# Surrogate-model predictions for possibly hypothetical materials

CuRbSe in P-3m1, trigonal was studied in ML-r2SCAN+rVV10, where its formation energy equals -0.72 eV per atom.
YbZr6Al3Ag3 in P2_1/m, monoclinic was studied in ML-r2SCAN, where its formation energy equals -0.26 eV per atom.
Within ML-r2SCAN, Ho3Mg in Pm-3n, cubic is found to have a formation energy of 0.03 eV per atom.
Within ML-r2SCAN, Pt5Ti in C222, orthorhombic is found to have a formation energy of -0.64 eV per atom.
Ba2TaZn3Pd8Au5 in R-3, rhombohedral was studied in ML-r2SCAN, where its formation energy equals -0.48 eV per atom.
Within ML-r2SCAN, Fe4SnSb in P-62m is found to have a formation energy of 0.18 eV per atom.
Within ML-r2SCAN+rVV10, Sr2CuO2I2 in I4/mmm, tetragonal is found to have a formation energy of -2.02 eV per atom.
Zr2TaGa3Ni in R-3m was studied in ML-r2SCAN, where its formation energy equals -0.53 eV per atom.